According to ML-r2SCAN+rVV10 with HSE06 band edges, Co(0001) on CaWO4(112) (scheelite structure) has an electron Schottky barrier of 1.38 eV.